Values estimated by a neural network for known or invented materials (not first-principles results):

C2H2Cl2Sb2PbS2 [P212121]; ML-HSE06; estimated Eg^dir (with SOC): 2.37 eV
Ag2Ta2(V2O7)3 [P63/m]; ML-r²SCAN; estimated Eg^dir (with SOC): 1.82 eV
Zn₂LiBS₄ [I4̄2m]; ML-r²SCAN+rVV10; estimated Eg^dir (with SOC): 3.47 eV
In₃ZnSbTe₄ [P1]; ML-HSE06; estimated Eg^dir (with SOC): 1.17 eV
Sn₄La₈Se₉S₃O₈ [Pnma]; ML-HSE06; estimated Eg^dir (with SOC): 2.07 eV
C₄H₈Br₂N₄ [P2₁/c]; ML-HSE06; estimated Eg^dir (with SOC): 4.90 eV
VTl₂KSe₄ [I4̄2m]; ML-r²SCAN+rVV10; estimated Eg^dir (with SOC): 1.56 eV
ZnInTlTe3S [Imm2]; ML-HSE06; estimated Eg^dir (with SOC): 0.89 eV
WCaSe₄ [I23]; ML-HSE06; estimated Eg^dir (with SOC): 1.71 eV
Tl2SrBr8 [C2/m]; ML-HSE06; estimated Eg^dir (with SOC): 2.40 eV
ZnLi₂GeTe₃S [P1]; ML-HSE06; estimated Eg^dir (with SOC): 1.91 eV
Sc₂O₂Se [I4/mmm]; ML-r²SCAN; estimated Eg^dir (with SOC): 2.38 eV
CaCdGe2As4 [I-4]; ML-HSE06; estimated Eg^dir (with SOC): 0.99 eV
BiY₃As₂O₁₁ [C2]; ML-HSE06; estimated Eg^dir (with SOC): 4.29 eV
Ag₂SrSiSe₄ [I4̄2m]; ML-HSE06; estimated Eg^dir (with SOC): 1.50 eV
KBa4Sr3Bi3Te3 [R3]; ML-HSE06; estimated Eg^dir (with SOC): 1.29 eV
FrHF₃ [I4/mmm]; ML-HSE06; estimated Eg^dir (with SOC): 4.64 eV
NbScS₄ [P2₁/c]; ML-HSE06; estimated Eg^dir (with SOC): 0.76 eV
GaLa₃O₆ [P2₁/c]; ML-r²SCAN; estimated Eg^dir (with SOC): 4.65 eV
NaAuS [Cmcm]; ML-HSE06; estimated Eg^dir (with SOC): 2.99 eV
Hf2Ta2O9 [Amm2]; ML-HSE06; estimated Eg^dir (with SOC): 4.49 eV
Ru₂I₃Cl₃ [Pm]; ML-HSE06; estimated Eg^dir (with SOC): 0.95 eV
LiRbSe [P4/nmm]; ML-HSE06; estimated Eg^dir (with SOC): 3.24 eV
Sr2Pt(CN)4 [Pccn]; ML-r²SCAN; estimated Eg^dir (with SOC): 1.83 eV
CsYSe₂ [Ama2]; ML-r²SCAN; estimated Eg^dir (with SOC): 2.56 eV
Sr₃GeTe₃Au₂S₃ [P2₁/c]; ML-HSE06; estimated Eg^dir (with SOC): 1.14 eV
BiNaSiS₄ [R3]; ML-GW (G0W0@r²SCAN); estimated Eg^dir (with SOC): 2.72 eV
Nb₃SO₄Cl₃ [P3m1]; ML-HSE06; estimated Eg^dir (with SOC): 1.67 eV
BiTlGeTe₃ [P3m1]; ML-HSE06; estimated Eg^dir (with SOC): 0.37 eV
Mo₂Ca₃Ba₃O₁₀ [P1]; ML-r²SCAN; estimated Eg^dir (with SOC): 0.93 eV
C₁₈H₂₂Br₄Hg₂S₂ [P1̄]; ML-HSE06; estimated Eg^dir (with SOC): 3.87 eV
Ba₂KClO₆ [P1̄]; ML-r²SCAN; estimated Eg^dir (with SOC): 3.92 eV